ML estimates for real and hypothetical materials:

Ag$_{3}$Cu$_{2}$Hf$_{3}$ (P-62m, #189) by ML-r2SCAN → Q$_{LSP}$ (−ε′/ε″) at 633 nm 0.14
MoRhRuTi (F-43m, #216) by ML-r2SCAN → vibrational free energy F$_{vib}$ at T = 1000 K -379 meV/atom
CoMnAs (P-62m, #189) by ML-r2SCAN → modulus of hydrostatic compression 131 GPa
C$_{10}$H$_{17}$NO$_{3}$Se (P-1, #2) by ML-r2SCAN+rVV10 shifted to the HSE06 gap → optical birefringence at 589 nm 0.158
Ti$_{2}$HfC$_{3}$ (P-3m1, #164) by ML-r2SCAN → real permittivity ε′ at 633 nm 5.2
Pt$_{3}$Sn/AlGaN$_{2}$(10-10) interface by ML-r2SCAN with HSE06 band edges (remark: this method failed a lab check) → p-SBH 1.97 eV
RuAl(110) bonded to TiN(001) by ML-r2SCAN+rVV10 (remark: this method failed a lab check) → equilibrium contact angle 91 deg
Ag$_{8}$Mg$_{4}$Sr$_{3}$Ba$_{15}$ (I4/mmm, #139) by ML-r2SCAN → hyperbolic spectral bandwidth Δ(ħω) 0.000 eV